Surrogate-model predictions

Ni(111) on MoO3(100) (molybdite structure); ML-estimated r2SCAN+rVV10 (remark: this method failed a lab check: a work of adhesion's change between two substrates); ideal work of separation 1.2 J/m^2
film of TaRu(110) on Ag$_3$Sn(001); ML-estimated r2SCAN+rVV10; ideal work of separation 2.9 J/m^2
K(110) on BeAl2O4(101) (olivine structure); ML-estimated r2SCAN+rVV10 (remark: this method failed a lab check: a work of adhesion's change between two substrates); ideal work of separation 0.8 J/m^2
K2PtCl6(111) [Fm-3m] with a Ti5Si4(100) [P41212] overlayer; ML-estimated r2SCAN+rVV10 (remark: this method failed a lab check: work of separation); ideal work of separation 1.8 J/m^2